Estimates from a network trained on simulations for real and hypothetical materials (not simulated directly)

Fe₄CrCo₃ [P4/mmm]; ML-r²SCAN; visible light transmission (VLT) through a 10 nm film 16.6 %
Ca₂PdZn₃Al₄ [P4̄m2]; ML-r²SCAN; visible light transmission (VLT) through a 10 nm film 30.0 %
La₄Zn₃Mn [R3̄m]; ML-r²SCAN; visible light transmission (VLT) through a 10 nm film 23.5 %
ZrMg [P4/nmm]; ML-r²SCAN; visible light transmission (VLT) through a 10 nm film 17.6 %
MgGe₈Te₂ [P3̄m1]; ML-r²SCAN+rVV10; visible light transmission (VLT) through a 10 nm film 31.0 %
VOs8 [I4/mmm]; ML-r²SCAN; visible light transmission (VLT) through a 10 nm film 9.7 %
Ca2Pt4Ge3As [P-4m2]; ML-r²SCAN; visible light transmission (VLT) through a 10 nm film 38.0 %
HfNb₃V₈ [P3m1]; ML-r²SCAN; visible light transmission (VLT) through a 10 nm film 11.4 %
La₂Sc₂SiNi₈Sb₆Pb [P4̄m2]; ML-r²SCAN; visible light transmission (VLT) through a 10 nm film 27.8 %
Sc6Sn2BiO3 [C2/m]; ML-r²SCAN+rVV10; visible light transmission (VLT) through a 10 nm film 29.8 %
Hf₃V₃Pd₂Pt₄ [Pmn2₁]; ML-r²SCAN; visible light transmission (VLT) through a 10 nm film 20.5 %
Ta6Ga14BIr12Rh3 [C2]; ML-r²SCAN; visible light transmission (VLT) through a 10 nm film 20.3 %
SrNa₂Pd₂Pt₇ [R3̄m]; ML-r²SCAN; visible light transmission (VLT) through a 10 nm film 23.6 %
YMg5Pd2 [Immm]; ML-r²SCAN; visible light transmission (VLT) through a 10 nm film 36.2 %
V₂RuPd [P4/mmm]; ML-r²SCAN; visible light transmission (VLT) through a 10 nm film 12.5 %
Sr₂NiGa₇ [P4̄m2]; ML-r²SCAN; visible light transmission (VLT) through a 10 nm film 19.2 %
Mn₃Pt₇Au₂ [C222₁]; ML-r²SCAN; visible light transmission (VLT) through a 10 nm film 17.4 %
TaPdPtRhW [P4/mmm]; ML-r²SCAN; visible light transmission (VLT) through a 10 nm film 15.3 %
PaRe₂Ge [Fm3̄m]; ML-r²SCAN; visible light transmission (VLT) through a 10 nm film 15.6 %
ZrTi4Zn [Cmmm]; ML-r²SCAN; visible light transmission (VLT) through a 10 nm film 20.1 %
Y₅Mg₄In [P4/mmm]; ML-r²SCAN; visible light transmission (VLT) through a 10 nm film 27.3 %
Ti₄Ni₂CN [P3m1]; ML-r²SCAN; visible light transmission (VLT) through a 10 nm film 23.3 %
SmPdAl [P6₃/mmc]; ML-r²SCAN; visible light transmission (VLT) through a 10 nm film 36.7 %
Mg₁₄PtIn [P4/mmm]; ML-r²SCAN; visible light transmission (VLT) through a 10 nm film 22.5 %